AlSnGe7B7Te24 [P21/m] by ML-r2SCAN+rVV10 -> bulk modulus 22 GPa
NiTiS3 [R-3, rhombohedral] by ML-r2SCAN+U -> bulk modulus 96 GPa
Y5LaIn3 [P-62m] by ML-r2SCAN -> bulk modulus 53 GPa
Sc6Te4PtRhAu6 [I-4m2, tetragonal] by ML-r2SCAN -> bulk modulus 99 GPa
ScCu4Rh [I4/mmm] by ML-r2SCAN -> bulk modulus 156 GPa
Rb2NaSbSe4 [I-42m, tetragonal] by ML-r2SCAN+rVV10 -> bulk modulus 20 GPa
Sc3ZrIn8 [P-62m, hexagonal] by ML-r2SCAN -> bulk modulus 73 GPa
Na4V2(PO4)3 [Cc, monoclinic] by ML-r2SCAN+U -> bulk modulus 87 GPa
La2CoPdO [P4/mmm] by ML-r2SCAN -> bulk modulus 94 GPa
Ni2SnO4 [Pnma, orthorhombic] by ML-r2SCAN+U -> bulk modulus 143 GPa
Sr2SnO4 [I4/mmm] by ML-r2SCAN -> bulk modulus 126 GPa
Pt7S [Fm-3m, cubic] by ML-r2SCAN -> bulk modulus 233 GPa